Every entry in this file is a machine-learned estimate of what the listed functional would return, not a calculated or measured result. Some random noise has been added.

We report the ML-r2SCAN+rVV10 relaxed work of separation (cost per unit area of detaching the film, with the impurity on the more favourable face) for a layer of Ru(0001) on a substrate of rock salt-type LiF(001) with Cl at 0.79 monolayer coverage sandwiched between them (remark: this method failed a lab check: a work of adhesion's change between two substrates) as 0.39 J/m2.
Method: ML-r2SCAN; property: work of adhesion (energy per area to part the interface into relaxed surfaces, leaving the impurity where the energy is lower); structure: Pt(001) deposited over 10.0 atoms/nm² of S on β-silicon nitride-type Si3N4(0001) (remark: not checked against measurements); value: 0.5 J/m².
The value we adopt for the ML-r2SCAN+rVV10 film-substrate work of separation (including relaxation, with the impurity remaining on the surface where it is more stable) of Ni(001) bonded to RuO2(110) (rutile structure) with an amount of F equivalent to 0.69 ML in between (remark: this method has passed no lab check, and failed one on pairs that react) is 1.0 J/m2.
For the film-substrate work of separation (including relaxation, with the impurity remaining on the surface where it is more stable) for Ir(111) on LaPO4(001) (monazite structure) with O at 3.3 atoms per nm² trapped beneath the film (remark: not checked against measurements), the ML-r2SCAN value is about 0.32 J/m2.
Note on Ta(110) on Sc2O3(110) (bixbyite structure) with S at an areal density of 7.3 nm^-2 trapped beneath the film (remark: this method failed a lab check: a work of adhesion's change between two substrates): relaxed adhesion energy (work per area to split the interface, minimized over which surface keeps the impurity) with ML-r2SCAN+rVV10 is 0.52 J/m2.
What does ML-r2SCAN+rVV10 give for the separation energy per unit area (after relaxation, impurity kept on the side that minimizes the energy) of Ag(001)/TaSi2(0001) (C40 structure) with 1.2e15 atoms/cm² of S between film and substrate (remark: this method has passed no lab check, and failed one on pairs that react)? about 1.04 J/m2.
The ML-r2SCAN value of the impurity-modified work of separation for the interface between Nb(110) and YB-ended YB2(11-21) (aluminium diboride structure) containing a sheet density of 2.1e14 Mg atoms per cm² (remark: not checked against measurements) is 2.9 J/m².
For the work of separation (relaxed separated slabs minus the joined interface, per unit area, with the impurity on its preferred side) for the interface between La(001) and Nb2C(01-11) (anti-CdI2 structure) containing Cl at 3/4 monolayer coverage (remark: not checked against measurements), the ML-r2SCAN value is about 1.3 J/m².
Note on an overlayer of Cr(110) on NaTaO3(001) (orthorhombic perovskite structure) with F at a coverage of 1/2 ML at the buried interface (remark: this method failed a lab check: a work of adhesion's change between two substrates): interfacial work of separation (both surfaces relaxed, impurity retained by the one that binds it more strongly) with ML-r2SCAN+rVV10 is about 1.5 J/m².
The ML-r2SCAN+rVV10 relaxed film-substrate work of separation for TiAl(101)/TaN-ended ε-Fe2N-type Ta2N(11-21) with Cl at an areal density of 12.7 nm^-2 between film and substrate (remark: this method has passed no lab check, and failed one on pairs that react) is 1.3 J/m².
Question: For a layer of Au(111) on a substrate of SiC(110) (zinc blende structure) with 1.1e15 atoms/cm² of H sandwiched between them (remark: this method failed its lab check), what is the work of adhesion (energy per area to part the interface into relaxed surfaces, leaving the impurity where the energy is lower) in ML-r2SCAN+rVV10? Answer: 0.7 J/m2.
The value we adopt for the ML-r2SCAN+rVV10 impurity-modified work of separation of Cu(111)/Sr-ended orthorhombic perovskite-type SrZrO3(101) with 0.50 ML of B between film and substrate (remark: this method failed a lab check: a work of adhesion's change between two substrates) is 2.2 J/m².
Using ML-r2SCAN+rVV10, we find that the work of separation for the Ir(111)/PtCoO2(01-12) (delafossite structure) interface after the addition of F at a dose of 7.2e14 cm^-2 (remark: this method has passed no lab check, and failed one on pairs that react) is about 0.5 J/m².
Q: What is the ML-r2SCAN work of adhesion (energy per area to part the interface into relaxed surfaces, leaving the impurity where the energy is lower) for a film of Cr(110) on NbO(110) (niobium monoxide structure) with 13.3 atoms of N per square nanometre at the interface (remark: not checked against measurements)? A: 3.4 J/m².
The ML-r2SCAN+rVV10 data give the relaxed work of separation for Au(111) on TiSi2(111) (C49 structure) with 1.4e15 atoms/cm² of F where the two meet (remark: this method has passed no lab check, and failed one on pairs that react) as 0.5 J/m2.
